Estimates, from a fitted model

For each compound: ML-estimated atomic volume [Å³/atom]; ML-estimated shear modulus [GPa]; ML-estimated Debye temperature θ_D [kelvins]
Zr2H2O3F4 = 10.8, 42, 438
elpasolite LuNaK2F6 = 16.2, 23, 319
Li3RbP4H6O15 = 11.2, 18, 396
CaHN = 12.4, 32, 471
Sn3IF5 (P21/c) = 21, 8, 148
CaAl2H8 = 11.0, 23, 532
RbHo2CuSe4 = 26, 26, 219
Ta2Tl2O3F6 = 16.2, 19, 189
Ag2InTi = 17.8, 33, 222
Ta2Na2Pb6P2O17 = 14.7, 35, 279
Gd5Si2Sb2 = 26, 37, 243
K1.5H0.5CuP2O7 = 13.8, 20, 350
Cd3Cl2O2 = 17.9, 21, 233
Er3Si2Se8Br = 25, 22, 211
Li3Rb3Cs2SBr12 = 35, 5.2, 125
CuP2Ni3H2O10 = 10.0, 48, 492
Gd2CrNbO7 = 12.1, 80, 477
PbSmK2 = 38, 9, 144
YB5.586Yb0.114 = 10.1, 80, 676
Ta8H7IO3 = 11.5, 58, 306
V2CsS5 = 25, 12, 202
Pb2InNa3 = 28, 9, 150
Fe3La3F2 = 20, 25, 234
Co2Sr4CI4Br12 = 33, 7.4, 136
YP2H2CO6 = 12.5, 22, 377
HgH4Hf6O2N4 = 11.2, 90, 344
Bi2TeI2O11 = 15.0, 27, 242
Ru3Si10I2S12 = 21, 36, 357
MoSc2Se2O10 = 13.3, 30, 351
SrH8C2NOF5 = 9.4, 10, 309
Zn2AlSe4Ag = 23, 23, 242
Sb2AsSe2 = 26, 20, 202